Machine-learning estimates, not calculations

ML-r²SCAN+rVV10 gives a film of Pnma Ir2Si(010) on I41md TaAs(103) an ideal work of separation (W_sep) of 2.73 J/m².
ML-r²SCAN+rVV10 gives Bi(0001)/LiCl(110) (rock salt structure) (remark: this method failed a lab check: a work of adhesion's change between two substrates) a separation work of 0.21 J/m².
ML-r²SCAN+rVV10 gives a film of Fd-3m ZnCr2O4(100) on F-43m InP(100) an ideal work of separation (W_sep) of 2.25 J/m².
ML-r²SCAN+rVV10 gives a film of P-3m1 TiSe2(0001) on F-43m BeSe(110) (remark: this method failed a lab check: work of separation) an ideal work of separation (W_sep) of 0.22 J/m².
ML-r²SCAN+rVV10 gives a film of Pnma Ir3Si4(100) on I4/mmm TiGa3(001) an ideal work of separation (W_sep) of 3.14 J/m².
ML-r²SCAN+rVV10 predicts that a film of Fmmm Rb2P3(111) on R3m MoS2(0001) has an ideal work of separation (W_sep) of 0.46 J/m².
ML-r²SCAN+rVV10 predicts that P6/mmm ZrB2(0001) on Fm-3m Co(111) has an ideal work of separation (W_sep) of 5.03 J/m².
ML-r²SCAN+rVV10 gives TiAl(101) on Si3N4(10−10) (β-silicon nitride structure) (remark: this method failed its lab check) a separation work of 3.05 J/m².
ML-r²SCAN+rVV10 gives Fm-3m Ac(111) on P63/mmc Sc2O2S(0001) (remark: this method failed a lab check: work of separation) an ideal work of separation (W_sep) of 0.94 J/m².
ML-r²SCAN+rVV10 gives P4/nmm TmOI(001) on Cmc21 SrBi2Ta2O9(100) an ideal work of separation (W_sep) of 0.3 J/m².
ML-r²SCAN+rVV10 gives a film of P6/mmm LaGa2(0001) on Fddd TiSi2(001) an ideal work of separation (W_sep) of 2.7 J/m².
ML-r²SCAN+rVV10 gives a film of Fd-3m ZrW2(110) on P63/mmc Ti2AlC(0001) an ideal work of separation (W_sep) of 4.33 J/m².